formula & space group & case & functional & remark & result \\
\hline
Pd$_{3}$Fe$_{9}$Hf$_{21}$Ba$_{2}$(010) & #8 & - & ML-DFT (r2SCAN) & - & WF 3.14 eV \\
WO$_{3}$(001)/AcOCl(001), coincidence cell 2 & - & - & ML-r2SCAN+rVV10 with HSE06 band edges & - & valence-band offset (WO$_{3}$ minus AcOCl) -1.37 eV \\
CuMgO2 & C2/m & (100) surface, from the bulk band edges & ML-r2SCAN+U & - & E$_{vac}$ − E$_{VBM}$ 5.02 eV \\
monolayer WSSe (S side down) on TaC(100) & - & - & ML-r2SCAN+rVV10 & - & unrelaxed separation energy per unit area 0.67 J/m^2 \\
ThFeN$_{2}$(101) & #123 & - & ML-RPBE & - & CO adsorption energy (RPBE) -1.41 eV \\
Zn$_{8}$Sr$_{3}$Ge$_{3}$ & #58 & Zn_Ge–Ge_Zn double antisite, charge: 0 & ML-DFT (r2SCAN) & - & energy required to interchange two atoms on nearby lattice sites 0.22 eV \\
Y(0001)/LiGaO$_{2}$(100) interface & - & - & ML-r2SCAN+rVV10 & this method failed a lab check & interfacial work of separation 3.36 J/m^2 \\
interface of LaAlO$_{3}$ with YAlO$_{3}$ (substrate: LSAT(001)) & - & - & an ML model of a dielectric-dependent hybrid+SOC & this method failed a lab check & valence-band offset (LaAlO$_{3}$ minus YAlO$_{3}$) 0.29 eV \\
AgPO$_{2}$(20$\bar{1}$) & #5 & - & ML-DFT (r2SCAN) & - & E$_{vac}$ − E$_{VBM}$ 5.74 eV \\
Al$_{0.48}$Ga$_{0.45}$Ti$_{0.07}$O$_{1.379}$N$_{0.104}$ glass & - & - & an ML model of a learned potential & - & density (d) 3.68 g cm⁻³ \\
GaCdCuS$_{3}$ & #9 & - & ML-hybrid DFT (HSE06) & - & predicted E$_{g}$ 1.69 eV \\
interface of In$_{0.1875}$Al$_{0.8125}$As with In$_{0.5}$Al$_{0.125}$Ga$_{0.375}$As (substrate: In$_{0.375}$Ga$_{0.625}$As(001)) & - & - & ML-HSE06+SOC & this method failed a lab check & conduction-band offset (In$_{0.5}$Al$_{0.125}$Ga$_{0.375}$As minus In$_{0.1875}$Al$_{0.8125}$As) -0.62 eV \\